# Learned estimates of DFT results for materials that may not exist

Within ML-r²SCAN, AlSb(110) contacted by HfZn₂ is found to have an interface energy per unit area of 0.8 J m-2.
AlP(001) contacted by Cr₃Ge was studied in ML-r²SCAN, where its interface energy per unit area equals 1.7 J m-2.